Learned estimates of DFT results (not calculations):

Crystal & Theory & VBO (ScF$_3$ − SiSe$_2$) [eV] \\
\hline
scandium fluoride (110) (Pm-3m) on top of silicon diselenide (010) (Ibam) & ML-r2SCAN+rVV10 with HSE06 band edges & -5.59 \\